ML estimates for real and hypothetical materials.

| Compound | Symmetry | System | Theory | Result |
|---|---|---|---|---|
| monoclinic Y₆TlS₃Se₂ | #12 | - | ML-r²SCAN+rVV10 | rigidity modulus 48 GPa |
| monoclinic Y₂Fe₂C₃(111) slab | #12 | - | ML-r²SCAN | surface formation energy 1.5 J/m² |
| orthorhombic La₂Te₆Mo₆S₃ | #42 | - | ML-GW (G₀W₀@r²SCAN) | predicted band gap 1.0 eV |
| triclinic Sr₄Mg₆TlIn₃S₁₅ | #2 | at 300 K | ML-r²SCAN+rVV10 | isotopically pure lattice thermal conductivity 0.9 W m-1 K-1 |